# Output of a DFT surrogate for real and hypothetical materials (not first-principles results)

Calculations on Ca₅Ta₄O₁₅ in P-3m1 with ML-r²SCAN yield a directionally averaged lattice thermal conductivity κl at room temperature for a monoisotopic composition (Peierls–Boltzmann equation, r2SCAN) of 2.80 W m-1 K-1. Calculations on Ca₃Hf₂SnN₆ in C2/m (at 300 K) with ML-r²SCAN yield a lattice contribution to thermal conductivity in the isotopically pure limit of 8.8 W m-1 K-1. With ML-r²SCAN+rVV10, we obtain for C₈H₁₅ClN₂O in P-1 (temperature: 300) a directionally averaged lattice thermal conductivity κl at room temperature for a monoisotopic composition (Peierls–Boltzmann equation, r2SCAN) of 1.53 W m-1 K-1. Calculations on Ag2CdSiSeS3 in P-1 (at 300 K) with ML-r²SCAN+rVV10 yield a lattice contribution to thermal conductivity in the isotopically pure limit of 0.43 W m-1 K-1. Calculations on KAgTe in P63mc with ML-r²SCAN+rVV10 yield a directionally averaged lattice thermal conductivity κl at room temperature for a monoisotopic composition (Peierls–Boltzmann equation, r2SCAN) of 0.84 W m-1 K-1. With ML-r²SCAN, we obtain for Ca₂PdF₈ in C2/m (at 300 K) a lattice contribution to thermal conductivity in the isotopically pure limit of 2.91 W m-1 K-1. Calculations on RbIn(SeO4)2 in R-3 with ML-r²SCAN yield a directionally averaged lattice thermal conductivity κl at room temperature for a monoisotopic composition (Peierls–Boltzmann equation, r2SCAN) of 1.15 W m-1 K-1. With ML-r²SCAN, we obtain for SrNiC2 in P41 a directionally averaged lattice thermal conductivity κl at room temperature for a monoisotopic composition (Peierls–Boltzmann equation, r2SCAN) of 5.7 W m-1 K-1. With ML-r²SCAN, we obtain for Sb₂S₃ (diantimony trisulfide) in P-31c (at 300 K) a lattice contribution to thermal conductivity in the isotopically pure limit of 1.32 W m-1 K-1. Calculations on ordered Sr₀.₈₇₅Ca₀.₁₂₅Ta₄O₁₁ in P312 with ML-r²SCAN yield a directionally averaged lattice thermal conductivity κl at room temperature for a monoisotopic composition (Peierls–Boltzmann equation, r2SCAN) of 2.39 W m-1 K-1. With ML-r²SCAN+rVV10, we obtain for Sr3Te2O in P-3m1 (at 300 K) a lattice contribution to thermal conductivity in the isotopically pure limit of 2.65 W m-1 K-1. Calculations on iron microcline (KFeSi₃O₈) with ML-r²SCAN yield a directionally averaged lattice thermal conductivity κl at room temperature for a monoisotopic composition (Peierls–Boltzmann equation, r2SCAN) of 1.85 W m-1 K-1. With ML-r²SCAN, we obtain for BaMgTiO₄ in I4mm (at 300 K) a lattice contribution to thermal conductivity in the isotopically pure limit of 3.8 W m-1 K-1. Calculations on CaInCrS₄ in Imma with ML-r²SCAN+rVV10 yield a directionally averaged lattice thermal conductivity κl at room temperature for a monoisotopic composition (Peierls–Boltzmann equation, r2SCAN) of 3.8 W m-1 K-1. Calculations on Ba₂CuGe₂O₇ in P-1 (at 300 K) with ML-r²SCAN yield a lattice contribution to thermal conductivity in the isotopically pure limit of 2.49 W m-1 K-1. Calculations on ZnAl₂As₂Se in Imm2 (temperature: 300) with ML-r²SCAN+rVV10 yield a directionally averaged lattice thermal conductivity κl at room temperature for a monoisotopic composition (Peierls–Boltzmann equation, r2SCAN) of 20.5 W m-1 K-1. With ML-r²SCAN+rVV10, we obtain for ordered Ge₀.₅Si₀.₅S₂ in I-4 (temperature: 300) a directionally averaged lattice thermal conductivity κl at room temperature for a monoisotopic composition (Peierls–Boltzmann equation, r2SCAN) of 9.8 W m-1 K-1. Calculations on K3Na3(BO3)2 in R-3c with ML-r²SCAN yield a directionally averaged lattice thermal conductivity κl at room temperature for a monoisotopic composition (Peierls–Boltzmann equation, r2SCAN) of 1.12 W m-1 K-1. Calculations on Y₂SnSe₄ in Cm (at 300 K) with ML-r²SCAN+rVV10 yield a lattice contribution to thermal conductivity in the isotopically pure limit of 1.36 W m-1 K-1. Calculations on Ba₂SiO₄ (dibarium silicate) in P2₁/c (temperature: 300) with ML-r²SCAN yield a directionally averaged lattice thermal conductivity κl at room temperature for a monoisotopic composition (Peierls–Boltzmann equation, r2SCAN) of 1.16 W m-1 K-1. Calculations on Sr3V2O8 in C2/c with ML-r²SCAN yield a directionally averaged lattice thermal conductivity κl at room temperature for a monoisotopic composition (Peierls–Boltzmann equation, r2SCAN) of 1.46 W m-1 K-1. Calculations on Nd₄Re₂O₁₁ in P4/n (at 300 K) with ML-r²SCAN yield a lattice contribution to thermal conductivity in the isotopically pure limit of 3.00 W m-1 K-1. Calculations on TlIn₄RbSe₈ in R3m (at 300 K) with ML-r²SCAN+rVV10 yield a lattice contribution to thermal conductivity in the isotopically pure limit of 0.69 W m-1 K-1. Calculations on FeGeF₆ in P-31c (at 300 K) with ML-r²SCAN yield a lattice contribution to thermal conductivity in the isotopically pure limit of 4.5 W m-1 K-1. With ML-r²SCAN, we obtain for CaBe₂S₃ in Cc a directionally averaged lattice thermal conductivity κl at room temperature for a monoisotopic composition (Peierls–Boltzmann equation, r2SCAN) of 4.4 W m-1 K-1. Calculations on Rb2NaGaAs2 in Ibam (temperature: 300) with ML-r²SCAN+rVV10 yield a directionally averaged lattice thermal conductivity κl at room temperature for a monoisotopic composition (Peierls–Boltzmann equation, r2SCAN) of 1.71 W m-1 K-1. With ML-r²SCAN, we obtain for DyBi₂O₄I in P4/mmm (at 300 K) a lattice contribution to thermal conductivity in the isotopically pure limit of 5.7 W m-1 K-1. With ML-r²SCAN, we obtain for Au₂(AsO₄)Cl in P2₁/m (at 300 K) a lattice contribution to thermal conductivity in the isotopically pure limit of 2.28 W m-1 K-1. Calculations on SrInON in Pca2₁ with ML-r²SCAN yield a directionally averaged lattice thermal conductivity κl at room temperature for a monoisotopic composition (Peierls–Boltzmann equation, r2SCAN) of 6.6 W m-1 K-1. With ML-r²SCAN, we obtain for Fe₂Si₂O₇ in P2₁/m a directionally averaged lattice thermal conductivity κl at room temperature for a monoisotopic composition (Peierls–Boltzmann equation, r2SCAN) of 7.7 W m-1 K-1. With ML-r²SCAN+rVV10, we obtain for BeCd₂S₃ in P4/nbm (at 300 K) a lattice contribution to thermal conductivity in the isotopically pure limit of 6.1 W m-1 K-1. Calculations on Sr3Si8P14 in Pnma (temperature: 300) with ML-r²SCAN+rVV10 yield a directionally averaged lattice thermal conductivity κl at room temperature for a monoisotopic composition (Peierls–Boltzmann equation, r2SCAN) of 2.98 W m-1 K-1.